Approximate values: calculated results with some random noise added.

Going by approximate r²SCAN, the E_seg (relative to bulk GaN) for magnesium substituted for aluminum or gallium at the interface between Al0.25Ga0.75N and the GaN(0001) substrate (2.85·10¹⁴ at./cm²) should be 0.00 eV.
Approximate HSE06 + SOC | MgSe/MgS0.5625Te0.4375 on InP(110) | valence-band edge of MgSe above that of MgS0.5625Te0.4375 | about -1.00 eV
For F_i at the In0.5Ga0.5P/GaAs(001) heterointerface (1.56·10¹⁴ at./cm²), the approximate HSE06 E_seg (relative to bulk GaAs) is -0.2 eV.
Entry for substitutional C on the O site neighboring substitutional As on the Si site in low quartz (SiO2) (remark: As_Si–C_O(+1) can rearrange into a lower defect; As_Si–C_O can rearrange into a lower defect; the host may rearrange around As_Si–C_O(+2)): approximate HSE06 (2+/+) thermodynamic transition level above the valence band edge = 0.86 eV.
The value we adopt for the approximate r²SCAN upper limit of the migration energy for three-dimensional diffusion of Ni_{i} diffusion in rhombohedral YOF (neutral) is 1.2 eV.
Our approximate HSE06 estimate of the E(impurity at interface) − E(impurity in bulk Si) for substitutional Tl on Ge or Si sites at the Si0.5Ge0.5/Si(110) interface (1.19·10¹⁴ at./cm²) (remark: the alloy is an ordered stand-in) is -0.2 eV.
This section concerns Ru migration by the vacancy mechanism in Ti (P63/mmc, hcp, on Ti's site, paired with a vacancy of Ti), whose solute–vacancy binding energy Eb (Eb > 0 for attraction) in approximate r²SCAN is about 0.28 eV.
For Au_{i} diffusion in rhombohedral YOF (+1 charge state), the (0 0 1) in-plane migration barrier expected from approximate r²SCAN is 2.1 eV.
Entry for substitutional Si on the Zr site neighboring substitutional Hf on the Zr site in m-ZrO2: approximate HSE06 Eb (positive means attraction) for neutral defects = about 0.11 eV.
The approximate HSE06 result for the E_seg (relative to bulk AlAs) of Si in place of Al or Ga at the interface of AlAs on GaAs(001) (1.56×10¹⁴ per cm²) is 0.05 eV.
The table lists the approximate HSE06 + SOC conduction-band edge of InAs0.8125Sb0.1875 above that of In0.4375Al0.5625As0.5625Sb0.4375 for the In0.4375Al0.5625As0.5625Sb0.4375/InAs0.8125Sb0.1875 heterojunction (substrate: GaSb(001)) as -0.91 eV.
For Ti migration by the interstitial mechanism in HfSiO4 (I41/amd, zircon-type, charge +2, unpaired electrons: 2), we find the approximate r²SCAN upper limit of the migration energy for three-dimensional diffusion to be 2.9 eV.
The valence-band edge of GeTe above that of RbAgO for cubic GeTe (100) grown on tetragonal RbAgO (110), according to approximate r2SCAN+rVV10 with HSE06 band edges, is about 1.4 eV.
With exchange and correlation described by approximate PBE0, the (+/0) thermodynamic transition level below the conduction band edge for Ga on Sn's site next to a vacancy of O in rutile SnO2 (P42/mnm) (remark: at or just beyond a band edge in HSE06) is 0.69 eV.
Method: approximate r2SCAN with HSE06 band edges; property: n-type Schottky barrier; structure: a TiSb2/ZnO (10-10) stack (remark: this method failed its lab check); value: about -0.7 eV.
Method: approximate HSE06; property: Eb (positive means attraction) for N_{O}^{-} + N_{O}^{0} → (N_{O}-N_{O})^{-}; structure: substitutional N on the O site neighboring substitutional N on the O site in monoclinic InGaZnO4 (P2/m, no. 10, ordered arrangement of the alloy atoms); value: -0.12 eV.
The (+/0) thermodynamic transition level above the valence band edge for H at an interstitial site neighboring the Al vacancy in corundum (Al2O3) (remark: the host may rearrange around v_Al–H_i(+1)), according to approximate r²SCAN, is about 0.2 eV.
The Eb (positive means attraction) for Fermi energy at the valence band edge obtained with approximate HSE06 for substitutional Sn on the Ga site neighboring substitutional O on the N site in wurtzite GaN is -0.5 eV.
